| Crystal | Functional | Density [g/cm³] |
|---|---|---|
| melt-quenched amorphous SiAlON (32.9 at.% Si, 4.5 at.% Al, 42.6 at.% O and 20 at.% N) | an ML model of a learned potential | 2.59 |
| melt-quenched amorphous Si-Sb-Se (32 at.% Sb and 30 at.% Se, balance Si) | an ML model of a learned potential | 4.35 |
| amorphous Ti77Sb23 oxynitride with 8% N | an ML model of a learned potential | 4.54 |
| melt-quenched amorphous S-Ge-As-Si (31 at.% Ge, 17 at.% As and 14 at.% Si, balance S) | an ML model of a learned potential | 3.25 |
| 59SiO<sub>2</sub>·15.6Ta<sub>2</sub>O<sub>5</sub>·25.4MgO glass | an ML model of a learned potential | 3.97 |
| melt-quenched amorphous Se-Ga-Ge (10 at.% Ga and 7 at.% Ge, balance Se) | an ML model of a learned potential | 4.19 |
| melt-quenched amorphous silicon yttrium scandium aluminum oxide (Si0.59Y0.22Sc0.15Al0.04O1.795) | an ML model of a learned potential | 3.14 |
| melt-quenched amorphous Se-Sb-Ge-Ga-Te (21 at.% Sb, 15 at.% Ge, 13 at.% Ga and 7 at.% Te, balance Se) | an ML model of a learned potential | 5.08 |
| amorphous Ge41Te37Se22 | an ML model of a learned potential | 4.99 |
| melt-quenched amorphous SiScAlLaON (16.7 at.% Si, 11.9 at.% Sc, 7.9 at.% Al, 3.2 at.% La, 45.2 at.% O and 15.1 at.% N) | an ML model of a learned potential | 3.43 |
| amorphous Mg43Si29Al28 oxide | an ML model of a learned potential | 2.72 |
| amorphous Mg73Al13Si14 oxide | an ML model of a learned potential | 2.86 |
| melt-quenched amorphous silicon magnesium titanium oxide (Si0.74Mg0.23Ti0.03O1.77) | an ML model of a learned potential | 2.33 |
| melt-quenched amorphous Te-Si-As (36 at.% Si and 10 at.% As, balance Te) | an ML model of a learned potential | 4.23 |
| amorphous Si40Al40Mg16Ti4 oxide | an ML model of a learned potential | 2.58 |
| amorphous Sb25As7Te47Se21 | an ML model of a learned potential | 5.65 |